Machine-learning estimates, not calculations

wurtzite AlN, Zr at a site normally held by Al paired with Al at a site normally held by N at nearest-neighbour distance; ML-predicted HSE06; pair binding energy (Al_N(-1) + Zr_Al(+1) → Al_N–Zr_Al(0)) 1.6 eV
zinc-blende InP, B on In's site next to interstitial Cu; ML-HSE06; binding energy with the Fermi level at the conduction band's bottom 0.19 eV